Estimated by a model fitted to DFT

- SrTl(100) (Pm-3m) on top of indium monosulfide (100) (Pnnm): ML-estimated r²SCAN+rVV10 (remark: this method failed a lab check: work of separation) work of separation 2.2 J/m²
- Pt(111) on HfO2(001) (tetragonal zirconia structure): ML-estimated r²SCAN+rVV10 (remark: this method failed a lab check: a work of adhesion's change between two substrates) work of separation 1.27 J/m²
- tantalum hemicarbide (01-11) (P-3m1) on top of Cu3Au(110) (Pm-3m): ML-estimated r²SCAN+rVV10 work of separation 3.16 J/m²
- aluminum(100) (Fm-3m) on top of cobalt digermanide (111) (Cmce): ML-estimated r²SCAN+rVV10 work of separation 2.13 J/m²
- Ti3AlN(100) (Pm-3m) on top of PrCd(100) (Pm-3m): ML-estimated r²SCAN+rVV10 work of separation 2.16 J/m²
- Pd3Sn(100) (Pm-3m) on top of barium tritelluride (100) (P-42_1m): ML-estimated r²SCAN+rVV10 (remark: this method failed a lab check: work of separation) work of separation 2.14 J/m²
- MnIr(112) (P4/mmm) on top of Ti2GaN(0001) (P6_3/mmc): ML-estimated r²SCAN+rVV10 work of separation 4.79 J/m²
- Ta5B6(010) (Cmmm) on top of scandium tantalate (010) (P2/c): ML-estimated r²SCAN+rVV10 (remark: this method failed a lab check: work of separation) work of separation 1.16 J/m²
- R-3m CdCN2(01-12) on P63mc ZnO(11-20): ML-estimated r²SCAN+rVV10 work of separation 0.75 J/m²
- Y4C5(110) (Pbam) on top of HfRu(110) (Pm-3m): ML-estimated r²SCAN+rVV10 work of separation 2.67 J/m²
- Sr3SiO(010) (Pnma) on top of bismuth vanadate (010) (Pbcn): ML-estimated r²SCAN+rVV10 work of separation 1.33 J/m²
- copper indium diselenide (101) (I-42d) on top of zirconium dichloride (0001) (R3m): ML-estimated r²SCAN+rVV10 work of separation 0.2 J/m²